Machine-learning estimates, not calculations

Q: What does ML-HSE06 give for the Na_Be-V_O pair in wurtzite BeO?
A: The binding energy associated with Na_Be(-1) + v_O(+2) → Na_Be–v_O(+1) is 3.82 eV.

Q: What does ML-predicted HSE06 give for N at an O site beside a Li_Hf substitution in monoclinic HfO2 (remark: shallow levels aren't counted)?
A: The charge transition level (+4/+2) below the conduction band minimum is 4.51 eV.

Task: estimate the ML-HSE06 result for one Sc atom in place of a host Si atom with the Cl_C substitutional defect as its nearest neighbour in 3C-SiC in F-43m.
Answer: energy gain upon Cl_C(+1) + Sc_Si(-1) → Cl_C–Sc_Si(0) 1.47 eV

Task: estimate the ML-r2SCAN result for the interstitial Co atom with charge 0 in litharge-type SnO.
Answer: rate-limiting migration barrier 0.58 eV